Estimates, from a fitted model

Columns: ML-estimated band gap [eV]; ML-estimated energy of formation [eV/at.]; ML-estimated volume modulus [GPa]
RuCuO2, 1.1 -0.85 190
Mg15Si26, 0.74 -0.03 66
KSn2Se4, 1.6 -0.67 21
GaAs0.97N0.03, 1.2 -0.39 75
WMnO3, 1.8 -2.07 170
Ba0.31Cd1.69ZnWO6, 3.4 -1.95 140
Ag2Eu3Si2Se8, 2.2 -1.23 42
S0.5Au0.5, 1.1 -0.04 35
B5Gd11O24, 5.8 -3.55 140
SnLu12O20, 5.4 -3.72 160
Zn3Fe2Cs8Br20, 2.5 -1.55 15
InDy3S6, 2.1 -1.93 79
La0.6Ce0.4Br3, 3.7 -2.30 29
Rb2ZnC2S6, 3.6 -0.66 14
Cu2.03Mn0.19Zn0.85Ge0.66Si0.31Se4, 1.6 -0.46 67
AgCa2SbO4, 3.0 -2.18 68